ML estimates for real and hypothetical materials

ML-r2SCAN with HSE06 band edges run on ZrAl3/Ge(001) Schottky contact (remark: this method failed a lab check) finished: Schottky barrier Φ_n = 0.42 eV
ML-r2SCAN with HSE06 band edges run on CaAl2 on Ge(111) (remark: this method failed a lab check) finished: Schottky barrier Φ_n = 0.48 eV
ML-r2SCAN with HSE06 band edges run on LaC2/c-BN(110) Schottky contact (remark: this method failed a lab check) finished: Schottky barrier Φ_n = 1.99 eV
ML-r2SCAN with HSE06 band edges run on ScIr2/4H-SiC(0001) Schottky contact (remark: this method failed a lab check) finished: Schottky barrier Φ_n = 1.40 eV
ML-r2SCAN with HSE06 band edges run on RuB2/diamond(110) Schottky contact (remark: this method failed a lab check) finished: Schottky barrier Φ_n = 4.54 eV
ML-r2SCAN with HSE06 band edges run on SrVO3/H-terminated diamond(111) Schottky contact (remark: this method failed a lab check) finished: Schottky barrier Φ_n = 4.21 eV
ML-r2SCAN with HSE06 band edges run on Ti2Pd/Cd2SeTe(110) Schottky contact (remark: this method failed a lab check) finished: Schottky barrier Φ_n = -0.36 eV
ML-r2SCAN with HSE06 band edges run on MoIr/GaN(10-10) Schottky contact (remark: this method failed a lab check) finished: Schottky barrier Φ_n = 1.13 eV
ML-r2SCAN with HSE06 band edges run on FeNi/InGaP2(001) Schottky contact (remark: this method failed a lab check) finished: Schottky barrier Φ_n = 0.80 eV
ML-r2SCAN with HSE06 band edges run on AuIn2/ZnS(001) Schottky contact (remark: this method failed a lab check) finished: Schottky barrier Φ_n = 1.53 eV
ML-r2SCAN with HSE06 band edges run on Zr3Ga2/GaN(0001) Schottky contact (remark: this method failed a lab check) finished: Schottky barrier Φ_n = 0.49 eV
ML-r2SCAN with HSE06 band edges run on NbGe2/BP(001) Schottky contact (remark: this method failed a lab check) finished: Schottky barrier Φ_n = 1.14 eV
ML-r2SCAN with HSE06 band edges run on TaAl3/CdSe(000-1) Schottky contact (remark: this method failed a lab check) finished: Schottky barrier Φ_n = -0.15 eV
ML-r2SCAN with HSE06 band edges run on V3Pd/Ga2AsSb(110) Schottky contact (remark: this method failed a lab check) finished: Schottky barrier Φ_n = 0.10 eV
ML-r2SCAN with HSE06 band edges run on CaAg/GaSb(001) Schottky contact (remark: this method failed a lab check) finished: Schottky barrier Φ_n = 0.00 eV
ML-r2SCAN with HSE06 band edges run on MoP/AlN(10-10) Schottky contact (remark: this method failed a lab check) finished: Schottky barrier Φ_n = 2.18 eV